Machine-learning estimates for possibly hypothetical materials

Formula; Space group; Functional; Resistivity times mean free path along worst axis [×10⁻¹⁶ Ω m²]
Mn₂Pd₃; No. 12; ML-r2SCAN meta-GGA; 28
Sc₄FePd₅; No. 123; ML-r2SCAN meta-GGA; 19